Calculated results with some random noise added

formula; symmetry; system; method; remark; result
ZnTe; -; Zn-vacancy-assisted migration of Zn-site Be, q=-2; approximate r²SCAN; -; migration barrier (in all three dimensions) 1.72 eV
CdTe; -; Cd-vacancy-assisted migration of Cd-site Mg, q=-2; approximate HSE; -; migration barrier (in all three dimensions) 0.6 eV
BN; P6₃/mmc, No. 194; migration of the Cr interstitial, hexagonal, q=0; approximate r²SCAN; "At the highest saddle the closed shell isn't the lowest electronic state; If the spin changes on the way, to 4 unpaired electrons, the barrier in r2SCAN could be as low as 0.35 eV; If the spin changes on the way, to 4 unpaired electrons, the barrier in HSE06 could be as low as 0.19 eV; If the spin changes on the way, to 2 unpaired electrons, the barrier in r2SCAN in the smaller cell could be as low as 1.31 eV"; migration barrier (within the (0 0 1) plane) 2.49 eV